Machine-learning estimates, not calculations

Crystal	Theory	Remark	Work of separation [J m⁻²]
monoclinic Pd7Se2(001) grown on cubic yttrium nitride (100)	surrogate r2SCAN+rVV10	this method failed a lab check: work of separation	1.83